Formula; Method; Remark; Young's modulus E [GPa]
aluminum lanthanum strontium oxide glass (Al0.8La0.12Sr0.08O1.46); ML-r2SCAN+rVV10; a learned potential made the glass; 118
As-Ga-Se glass (40 at.% Ga and 13 at.% Se, balance As); ML-r2SCAN+rVV10; a learned potential made the glass; 54